Machine-learning estimates, not calculations

[ML-estimated r2SCAN+rVV10] ZrB₁₂(111)/NiSi₂(111) junction: work per unit area to separate the interface into two free surfaces = 2.8 J/m^2
[ML-estimated r2SCAN+rVV10] P63/mmc Cr2AlC(0001) on I41/amd Sn(100): work per unit area to separate the interface into two free surfaces = 3.2 J/m^2
[ML-estimated r2SCAN+rVV10] LaSeF(10-10)/CaMg₂N₂(0001) junction: work per unit area to separate the interface into two free surfaces = 0.5 J/m^2
[ML-estimated r2SCAN+rVV10] CoAl(110) in contact with ilmenite-type MgTiO₃(0001) (remark: this method failed a lab check: a work of adhesion's change between two substrates): reversible work per unit area to separate the interface into two free surfaces = 0.8 J/m^2